Estimates for ideal, clean interfaces

tetragonal BaNb$_{4}$O$_{6}$(001)/tetragonal SnO$_{2}$(110)
functional: surrogate r²SCAN+rVV10
remark: this method failed a lab check: work of separation
work of separation: 1.54 J/m²

tetragonal NbIr(110)/cubic Ta(111)
functional: surrogate r²SCAN+rVV10
work of separation: 5.42 J/m²

rhombohedral Sb$_{2}$Te$_{3}$(0001)/cubic ZnTe(111)B
functional: surrogate r²SCAN+rVV10
work of separation: 0.32 J/m²

cubic PtAs$_{2}$(100)/cubic NaCl(100)
functional: surrogate r²SCAN+rVV10
work of separation: 0.22 J/m²

cubic LaZn(110)/rhombohedral NdAlO$_{3}$(0001)
functional: surrogate r²SCAN+rVV10
remark: this method failed a lab check: work of separation
work of separation: 1.69 J/m²

cubic LaNi$_{2}$(111)/trigonal SrMg$_{2}$As$_{2}$(0001)
functional: surrogate r²SCAN+rVV10
remark: this method failed a lab check: work of separation
work of separation: 1.23 J/m²

tetragonal TaTe$_{4}$(110)/cubic GaP(110)
functional: surrogate r²SCAN+rVV10
remark: this method failed a lab check: work of separation
work of separation: 0.54 J/m²

hexagonal Co(10$\bar{1}$1)/orthorhombic SrCaSi(001)
functional: surrogate r²SCAN+rVV10
remark: this method failed a lab check: work of separation
work of separation: 2.23 J/m²

cubic Pt(100)/rhombohedral CaSnO$_{3}$(10$\bar{1}$4)
functional: surrogate r²SCAN+rVV10
remark: this method failed a lab check: work of separation
work of separation: 1.71 J/m²

hexagonal TaS$_{2}$(0001)/rhombohedral CuAlO$_{2}$(11$\bar{2}$0)
functional: surrogate r²SCAN+rVV10
remark: this method failed a lab check: work of separation
work of separation: 0.71 J/m²

I4/mmm In(001) on Cmcm AgCuS(100)
functional: surrogate r²SCAN+rVV10
remark: this method failed a lab check: work of separation
work of separation: 0.68 J/m²

cubic Fe$_{3}$Al(100)/tetragonal RbAgO(110)
functional: surrogate r²SCAN+rVV10
remark: this method failed a lab check: work of separation
work of separation: 1.4 J/m²

cubic NiAl(110)/rhombohedral CaCN$_{2}$(11$\bar{2}$0)
functional: surrogate r²SCAN+rVV10
remark: this method failed a lab check: work of separation
work of separation: 0.67 J/m²

orthorhombic Cu$_{2}$SnTe$_{3}$(101)/trigonal CaCd$_{2}$As$_{2}$(0001)
functional: surrogate r²SCAN+rVV10
remark: this method failed a lab check: work of separation
work of separation: 0.72 J/m²

tetragonal Mo$_{2}$B(101)/cubic Fe$_{4}$N(111)
functional: surrogate r²SCAN+rVV10
work of separation: 5.14 J/m²

tetragonal TiSb$_{2}$(112)/cubic Co$_{2}$MnSi(110)
functional: surrogate r²SCAN+rVV10
work of separation: 2.47 J/m²

P63mc MgTe(11-20) on I4/mmm Sr2TiO4(001)
functional: surrogate r²SCAN+rVV10
work of separation: 0.73 J/m²

Fd-3m ZnFe2O4(111) on P-3m1 Ba5Ta4O15(0001)
functional: surrogate r²SCAN+rVV10
work of separation: 0.39 J/m²

SrMoO$_{4}$(112)–W(110) interface
functional: surrogate r²SCAN+rVV10
remark: this method failed a lab check: a work of adhesion's change between two substrates
work of separation: 1.2 J/m²

orthorhombic ZrPtGe(100)/cubic CsPbCl$_{3}$(100)
functional: surrogate r²SCAN+rVV10
remark: this method failed a lab check: work of separation
work of separation: 1.9 J/m²

cubic NbO(110)/orthorhombic Zr$_{2}$Se(110)
functional: surrogate r²SCAN+rVV10
work of separation: 2.19 J/m²

cubic ScPt(110)/cubic Mg$_{2}$Sn(111)
functional: surrogate r²SCAN+rVV10
remark: this method failed a lab check: work of separation
work of separation: 1.38 J/m²

cubic ThRh$_{3}$(110)/tetragonal CdGeAs$_{2}$(110)
functional: surrogate r²SCAN+rVV10
remark: this method failed a lab check: work of separation
work of separation: 3.33 J/m²

cubic LaPd$_{3}$(100)/orthorhombic Cu$_{3}$Al(021)
functional: surrogate r²SCAN+rVV10
work of separation: 3.24 J/m²